# Predictions of a model fitted to DFT

We ran ML-r²SCAN with HSE06's shift on amorphous Ti–Ba–Nb–Ga–O (24.9 at.% Ti, 4.5 at.% Ba, 3.5 at.% Nb, 1.7 at.% Ga and 65.5 at.% O) (remark: a learned potential made the glass; this method failed a lab check) and found that its predicted optical band gap E_g from the Tauc plot is 4.16 eV.

When amorphous SnGeSbTe (atomic ratio Sn:Ge:Sb:Te = 8:8:9:75) is calculated with ML-r²SCAN with HSE06's shift (remark: a learned potential made the glass; this method failed a lab check), the predicted optical band gap E_g from the Tauc plot is 0.40 eV.